Surrogate-model predictions

When the CuAu (101)–brookite-type TiO2 (110) interface is calculated with ML-r2SCAN+rVV10 (remark: this method failed a lab check: a work of adhesion's change between two substrates), the separation work is 0.69 J m⁻².
When rhombohedral Ge4As2Te7 (0001)/trigonal La2O2Se (0001) is calculated with ML-r2SCAN+rVV10, the ideal work of separation (W_sep) is 0.45 J m⁻².